Estimated by a model fitted to DFT

Task: estimate the estimated r²SCAN+rVV10 result for the Pd(001)/TaC(110) interface (remark: this method has passed no lab check, and failed one on pairs that react).
Answer: work of separation 4.37 J/m²

Task: estimate the estimated r²SCAN+rVV10 result for orthorhombic InS(010) with an orthorhombic Ag2SiO3(011) overlayer.
Answer: work of separation 1.27 J/m²

Task: estimate the estimated r²SCAN+rVV10 result for tetragonal Ba2ZnN2(101) with an orthorhombic PtGe2(101) overlayer (remark: this method failed a lab check: work of separation).
Answer: work of separation 1.04 J/m²

Q: What does estimated r²SCAN+rVV10 give for P63/mmc Ti3Al(0001) on Ccce AuSn4(001)?
A: The work of separation is 2.68 J/m².

Q: What does estimated r²SCAN+rVV10 give for Td-TaIrTe4(001) with a tetragonal VNi3(101) overlayer?
A: The work of separation is 1.97 J/m².

Task: estimate the estimated r²SCAN+rVV10 result for Pm-3m YZn(110) on P3121 AlPO4(10-10) (remark: this method failed a lab check: work of separation).
Answer: work of separation 1.7 J/m²

Q: What does estimated r²SCAN+rVV10 give for cubic Tl2PtCl6(110) with a fluorite-type PrH2(111) overlayer (remark: this method failed a lab check: work of separation)?
A: The work of separation is 1.59 J/m².

Q: What does estimated r²SCAN+rVV10 give for hexagonal ZnO(10-10) with a hcp Os(0001) overlayer (remark: this method failed a lab check: work of separation)?
A: The work of separation is 1.92 J/m².

Q: What does estimated r²SCAN+rVV10 give for Pm-3m TmAu(110) on P42/nmc HfO2(001) (remark: this method failed a lab check: work of separation)?
A: The work of separation is 1.82 J/m².

Task: estimate the estimated r²SCAN+rVV10 result for hexagonal Pd2Si(0001) with a hexagonal HfB2(0001) overlayer.
Answer: work of separation 4.69 J/m²

Task: estimate the estimated r²SCAN+rVV10 result for hexagonal SrIn2P2(0001) with a tetragonal Nb5Te4(110) overlayer (remark: this method failed a lab check: work of separation).
Answer: work of separation 1.02 J/m²

Task: estimate the estimated r²SCAN+rVV10 result for cubic CoAl2O4(100) with a cubic PbS(100) overlayer.
Answer: work of separation 1.37 J/m²

Q: What does estimated r²SCAN+rVV10 give for L12 VRh3(100) with a bcc Mo(111) overlayer?
A: The work of separation is 4.97 J/m².

Task: estimate the estimated r²SCAN+rVV10 result for the Li(110)/WSi2(101) interface (remark: this method has passed no lab check, and failed one on pairs that react).
Answer: work of separation 2.28 J/m²

Q: What does estimated r²SCAN+rVV10 give for tetragonal YSi2(001) with a tetragonal CoPt(001) overlayer?
A: The work of separation is 4.06 J/m².

Q: What does estimated r²SCAN+rVV10 give for the Ir(001)/MoN(0001) interface (remark: this method has passed no lab check, and failed one on pairs that react)?
A: The work of separation is 3.97 J/m².

Q: What does estimated r²SCAN+rVV10 give for monoclinic BiVO4(010) with a cubic Nb3Ge(100) overlayer (remark: this method failed a lab check: work of separation)?
A: The work of separation is 2.74 J/m².

Task: estimate the estimated r²SCAN+rVV10 result for tetragonal Nb4O5(100) with a cubic LaRh2(111) overlayer.
Answer: work of separation 2.79 J/m²

Task: estimate the estimated r²SCAN+rVV10 result for the Ca(111)/MgO(001) interface (remark: this method failed a lab check: a work of adhesion's change between two substrates).
Answer: work of separation 0.33 J/m²

Q: What does estimated r²SCAN+rVV10 give for WC-type ZrTe(11-20) with a tetragonal NbTe4(100) overlayer?
A: The work of separation is 1.12 J/m².

Task: estimate the estimated r²SCAN+rVV10 result for cubic Ba2MgWO6(111) with a hexagonal WC(11-20) overlayer (remark: this method failed a lab check: work of separation).
Answer: work of separation 2.29 J/m²

Task: estimate the estimated r²SCAN+rVV10 result for hcp Os(0001) with a B2 YAg(111) overlayer.
Answer: work of separation 3.44 J/m²

Task: estimate the estimated r²SCAN+rVV10 result for orthorhombic CaAg(001) with a tetragonal BaNb7O9(001) overlayer.
Answer: work of separation 1.55 J/m²

Q: What does estimated r²SCAN+rVV10 give for cubic ScPd3(111) with a monoclinic MoO2(010) overlayer?
A: The work of separation is 2.15 J/m².